Source of all values: a machine-learned model estimating the named method's output, not calculations or measurements. Some random noise has been added.

Going by ML-predicted HSE06, the binding energy (energy released when two neutral defects form a neutral pair) for the Cl_i defect and one Ni atom in an interstitial position side by side in rock-salt MgO should be 5.0 eV.
Using ML-predicted HSE06, we find that the defect-pair binding energy (all species neutral, positive for attraction) for an interstitial vanadium atom in the first coordination shell of a single Pt atom replacing Ge in SiGe, ordered as zinc blende (the real alloy is random) is 1.8 eV.
When an extra S atom between lattice sites and a vacant O site in adjacent positions in the Y2O3 (Ia-3) lattice (remark: all defects neutral) is treated with ML-predicted HSE06, the binding energy is 8.05 eV.
The relaxed separation work (lower of the values for leaving the impurity on the film or on the substrate) obtained with ML-predicted r2SCAN for matlockite-type LaOBr(001) coated with Cr(110), with 6.8e14 atoms/cm² of O at the boundary (remark: not checked against measurements) is 0.0 J/m².
Evaluating the overall cluster binding energy (all species neutral, positive when more stable than the fully separated parts) for the ZnNV cluster in Si (Fd-3m) with ML-predicted HSE06 gives 4.02 eV.
The ML-predicted r2SCAN number for the segregation energy (minimum dopant energy over interface sites minus its energy within the semiconductor) of substitutional Bi at the boundary between Si(111) and a film of Mo3Ge (remark: an idealized interface) is -1.4 eV.
Applied to a substitutional P atom placed at the amorphous Lu0.8Nb0.2O1.7-on-Ge(001) interface (remark: an idealized interface; a learned potential made the glass), ML-predicted r2SCAN gives the interface segregation energy (referenced to the dopant inside the semiconductor, negative if the best interface site attracts it) as -1.37 eV.
We report the ML-predicted HSE06 complex binding energy (sum of the two neutral formation energies minus that of the neutral pair) for one Fe atom in an interstitial position and substitutional Al on the Ge site on neighbouring sites in rutile GeO2 as 3.86 eV.
The predicted relaxed film-substrate work of separation for the Pt(001)/TiO2(100) (rutile structure) boundary decorated with Mn impurities at 1.4e15 cm⁻² (remark: not checked against measurements), using ML-predicted r2SCAN, is 1.8 J/m2.
For substitutional In on the Si site where VN meets Si(001) (remark: an idealized interface), ML-predicted r2SCAN gives the segregation energy (dopant energy at the best interface site minus that inside the semiconductor) as -0.92 eV.
If you need the neutral-pair binding energy for a single Ru interstitial and interstitial Pd side by side in silicon, ML-predicted HSE06 gives 1.0 eV.
Question: For a complex of the Zr_Ge substitutional defect and the W-on-Ge substitution at nearest-neighbour separation in germanium, what is the neutral-state binding energy in ML-predicted HSE06? Answer: 1.5 eV.
